Predictions of a model fitted to DFT for materials that may not exist (not first-principles results)

an ML model of the bands' velocities (r2SCAN, with PBEsol's spin-orbit correction) predicts that rhombohedral Zr$_{3}$NbC$_{4}$ (#166) has a plasma energy in r2SCAN of 4.18 eV.
ML-DFT-r2SCAN gives hexagonal Sc$_{3}$IrSb$_{2}$Al$_{3}$ (#189) a plasma frequency of 2.88 eV.
ML-DFT-r2SCAN predicts that tetragonal Sc$_{3}$NiIr$_{2}$ (#123) has a plasma frequency of 4.61 eV.
ML-DFT-r2SCAN predicts that trigonal Hf$_{3}$Zr$_{3}$Ti$_{4}$Zn$_{2}$ (#162) has a plasma frequency of 2.10 eV.
ML-DFT-r2SCAN gives rhombohedral Al$_{2}$Mn$_{3}$Ti (#166) a plasma frequency of 2.87 eV.
ML-DFT-r2SCAN gives orthorhombic NiPd$_{5}$Au$_{6}$ (#71) a plasma frequency of 4.82 eV.
ML-DFT-r2SCAN gives tetragonal MnAg$_{3}$ (#129) a plasma frequency of 5.77 eV.
ML-DFT-r2SCAN gives tetragonal ScMn (#86) a plasma frequency of 1.55 eV.
ML-DFT-r2SCAN gives hexagonal Zr$_{2}$ZnGa$_{2}$ (#187) a plasma frequency of 2.90 eV.
ML-r2SCAN+rVV10 gives Ba3La8URh6Au2 (I4/mmm) a plasma frequency of 2.25 eV.
ML-DFT-r2SCAN predicts that FeMgAs (P4/nmm) has a plasma frequency of 1.75 eV.
ML-DFT-r2SCAN gives Y4Co3P8 (Pmm2) a plasma frequency of 3.63 eV.
ML-DFT-r2SCAN gives tetragonal Rh$_{2}$In$_{3}$Sb (#119) a plasma frequency of 4.09 eV.
ML-DFT-r2SCAN predicts that cubic Ra$_{4}$YNb$_{11}$CoO$_{21}$ (#229) has a plasma frequency of 2.05 eV.
ML-r2SCAN, from the Fermi surface predicts that Ir2Tc (I4/mmm) has a mean plasma frequency of 8.10 eV.
ML-DFT-r2SCAN gives HgNi10P6 (Cmce) a plasma frequency of 2.45 eV.